Estimated by a model fitted to DFT

- hexagonal Be(10-11)/rhombohedral NaInSe2(10-14) stack: surrogate r²SCAN+rVV10 (remark: this method failed a lab check: work of separation) W_sep 0.86 J/m^2
- hexagonal Nb3Se4(11-20)/cubic BAs(111)B stack: surrogate r²SCAN+rVV10 (remark: this method failed a lab check: work of separation) W_sep 0.82 J/m^2
- cubic Si(100)/rock-salt KF(100) stack: surrogate r²SCAN+rVV10 W_sep 0.35 J/m^2
- rock-salt HoAs(100)/monoclinic CuAl(10-1) stack: surrogate r²SCAN+rVV10 W_sep 1.66 J/m^2
- rhombohedral YOF(0001)/tetragonal Dy2O2Te(101) stack: surrogate r²SCAN+rVV10 W_sep 0.63 J/m^2
- CsCl-type SmRh(100)/hexagonal BaAg5(11-21) stack: surrogate r²SCAN+rVV10 W_sep 2.49 J/m^2
- hexagonal InN(11-20)/cubic SrZrO3(100) stack: surrogate r²SCAN+rVV10 W_sep 2.35 J/m^2
- P6/mmm HfB2(10-11) on Pnma HfSi(110): surrogate r²SCAN+rVV10 W_sep 2.94 J/m^2
- SnSe(010) [Cmcm]/tetragonal SrS2(001) stack: surrogate r²SCAN+rVV10 W_sep 0.31 J/m^2
- B2 TiTc(100)/rock-salt HgPo(100) stack: surrogate r²SCAN+rVV10 W_sep 3.01 J/m^2
- Pm-3m TmTl(111) on Pm-3m Ti3AlN(111): surrogate r²SCAN+rVV10 W_sep 2.69 J/m^2
- marcasite-type CuSe2(010)/monoclinic MoO2(010) stack: surrogate r²SCAN+rVV10 W_sep 0.34 J/m^2
- SiC(111)A [F-43m]/rhombohedral CrCl3(0001) stack: surrogate r²SCAN+rVV10 W_sep 0.45 J/m^2
- Ce(111) on top of TiSi(210): surrogate r²SCAN+rVV10 (remark: this method has passed no lab check, and failed one on pairs that react) W_sep 2.54 J/m^2
- trigonal NiTe2(0001)/cubic FeNi3(111) stack: surrogate r²SCAN+rVV10 W_sep 2.13 J/m^2
- tetragonal Hf5Te4(110)/monoclinic TiO(001) stack: surrogate r²SCAN+rVV10 W_sep 1.59 J/m^2
- Pnma Nb2C(201) on P6/mmm HfB2(10-11): surrogate r²SCAN+rVV10 W_sep 3.98 J/m^2
- hexagonal LaCu2(10-10)/orthorhombic V2B3(111) stack: surrogate r²SCAN+rVV10 W_sep 3.05 J/m^2
- tetragonal NbP(103)/orthorhombic SrCaSn(100) stack: surrogate r²SCAN+rVV10 (remark: this method failed a lab check: work of separation) W_sep 1.32 J/m^2
- trigonal PtSe2(0001)/cubic Rb2TeCl6(111) stack: surrogate r²SCAN+rVV10 (remark: this method failed a lab check: work of separation) W_sep 0.28 J/m^2
- tetragonal CoSn2(100)/tetragonal CuGaS2(103) stack: surrogate r²SCAN+rVV10 (remark: this method failed a lab check: work of separation) W_sep 1.12 J/m^2
- hexagonal LaCu2(0001)/α-SrTa2O6(101) stack: surrogate r²SCAN+rVV10 (remark: this method failed a lab check: work of separation) W_sep 1.01 J/m^2
- tetragonal W5Si3(100)/tetragonal TaO2(100) stack: surrogate r²SCAN+rVV10 W_sep 1.57 J/m^2
- Ni(111) on top of CaO(110): surrogate r²SCAN+rVV10 (remark: this method failed a lab check: a work of adhesion's change between two substrates) W_sep 1.71 J/m^2